Estimates, from a fitted model

For each compound: ML-estimated band gap [eV]; ML-estimated highest phonon frequency [cm⁻¹]; ML-estimated thermal conductivity [W/(cm K)]; ML-estimated formation enthalpy [eV/at.]
Ca2Re6.9HRu0.1O14, 0.8 1100 0.031 -1.78
K5Nd3MnTe8, 1.8 170 0.010 -1.40
Zn0.33Ga0.7P0.67S0.3, 2.4 390 0.12 -0.66
Ba2S4Pb, 1.8 360 0.0077 -1.53
NdP2BiO8, 4.4 1100 0.018 -2.67
P0.63Sb1.37Te3, 0.51 240 0.008 -0.09
Sn0.01Ga0.99As, 1.4 270 0.27 -0.40
CdK2Br4, 4.3 180 0.0076 -1.66